Estimates for ideal, clean interfaces

P42/mnm IrO2(101) on P63/mmc Sr(10-10) | estimated r²SCAN+rVV10 | work of separation: 3.35 J/m²
NbP(001) (I4_1md)/SrO(100) (Fm-3m) interface | estimated r²SCAN+rVV10 (remark: this method failed a lab check: work of separation) | work of separation: 1.13 J/m²
TaNi3(010) (Pmmn)/Nb3Sn(110) (Pm-3n) interface | estimated r²SCAN+rVV10 | work of separation: 5.28 J/m²
Ti3AlN(100) (Pm-3m)/Ba3SnO(100) (Pm-3m) interface | estimated r²SCAN+rVV10 | work of separation: 1.45 J/m²
HfGeO4(112) (I4_1/a)/ZrO2(111) (Fm-3m) interface | estimated r²SCAN+rVV10 | work of separation: 2.99 J/m²
AgCuS(110) (Cmcm)/BaMoO4(001) (I4_1/a) interface | estimated r²SCAN+rVV10 | work of separation: 0.49 J/m²
LiCl(100) (Fm-3m)/Cu2CdSnS4(001) (I-42m) interface | estimated r²SCAN+rVV10 | work of separation: 0.26 J/m²
Fm-3m ZrB12(110) on P-4m2 AlInAs2(100) [zincblende (110)] | estimated r²SCAN+rVV10 (remark: this method failed a lab check: work of separation) | work of separation: 2 J/m²
film of Na(110) on MnP-structured PtSi(210) | estimated r²SCAN+rVV10 (remark: this method has passed no lab check, and failed one on pairs that react) | work of separation: 1.66 J/m²
Pt3Te4(0001) (R-3m)/Ga7Te10(01-12) (R32) interface | estimated r²SCAN+rVV10 (remark: this method failed a lab check: work of separation) | work of separation: 0.39 J/m²
TaN(11-20) (P-62m)/Ir(100) (Fm-3m) interface | estimated r²SCAN+rVV10 | work of separation: 2.88 J/m²
Na2S(111) (Fm-3m)/CaTiO3(010) (Pnma) interface | estimated r²SCAN+rVV10 | work of separation: 0.96 J/m²
Hf2S(10-12) (P6_3/mmc)/HfRu(110) (Pm-3m) interface | estimated r²SCAN+rVV10 | work of separation: 3.76 J/m²
Li(110) (Im-3m)/ScS(100) (Fm-3m) interface | estimated r²SCAN+rVV10 | work of separation: 0.75 J/m²
Ti6O(10-10) (P-31c)/Re(10-10) (P6_3/mmc) interface | estimated r²SCAN+rVV10 | work of separation: 5.09 J/m²
Nb6C5(110) (C2/m)/Ga2Te5(100) (I4/m) interface | estimated r²SCAN+rVV10 (remark: this method failed a lab check: work of separation) | work of separation: 2.09 J/m²
IrO2(100) (P4_2/mnm)/MoTe2(0001) (P6_3/mmc) interface | estimated r²SCAN+rVV10 (remark: this method failed a lab check: work of separation) | work of separation: 0.48 J/m²
Cu2ZnGeSe4(101) (I-42m)/Sr3As4(110) (Fdd2) interface | estimated r²SCAN+rVV10 | work of separation: 0.98 J/m²
ScSb(100) (Fm-3m)/MnPt(001) (P4/mmm) interface | estimated r²SCAN+rVV10 | work of separation: 3.14 J/m²
KAuO2(001) (Pmmm)/As2Te3(001) (C2/m) interface | estimated r²SCAN+rVV10 | work of separation: 0.22 J/m²
P4/nbm BaAl2Te4(100) on I-42d CuInSe2(101) | estimated r²SCAN+rVV10 | work of separation: 0.23 J/m²
Cr5B3(001) (I4/mcm)/LiF(100) (Fm-3m) interface | estimated r²SCAN+rVV10 (remark: this method failed a lab check: work of separation) | work of separation: 1.2 J/m²
Fm-3m ThN(110) on Pnma Nb2C(100) | estimated r²SCAN+rVV10 | work of separation: 4.25 J/m²
Pm-3m CoGa(110) on Fd-3m Ge(110) | estimated r²SCAN+rVV10 (remark: this method failed a lab check: work of separation) | work of separation: 2.19 J/m²
GeTe(111) (Fm-3m)/Ag2BaSnSe4(010) (I222) interface | estimated r²SCAN+rVV10 | work of separation: 0.47 J/m²
SrAs(10-10) (P-62m)/Ba2SnO4(001) (I4/mmm) interface | estimated r²SCAN+rVV10 | work of separation: 0.62 J/m²
P-3m1 SnS2(0001) on P63/mmc Zr2N2S(0001) | estimated r²SCAN+rVV10 | work of separation: 0.62 J/m²
PrCd(100) (Pm-3m)/Ti2AlN(0001) (P6_3/mmc) interface | estimated r²SCAN+rVV10 | work of separation: 2.68 J/m²
P63mc GaN(10-10) on R-3m CdCl2(0001) | estimated r²SCAN+rVV10 | work of separation: 0.31 J/m²
ScSb(100) (Fm-3m)/Ge3N4(10-10) (P31c) interface | estimated r²SCAN+rVV10 (remark: this method failed a lab check: work of separation) | work of separation: 2.14 J/m²
MgCN2(01-12) (R-3m)/RbCl(100) (Fm-3m) interface | estimated r²SCAN+rVV10 | work of separation: 0.29 J/m²
film of Pb(111) on lithiophosphate-structured Li3PO4(110) | estimated r²SCAN+rVV10 (remark: this method failed a lab check: a work of adhesion's change between two substrates) | work of separation: 0.32 J/m²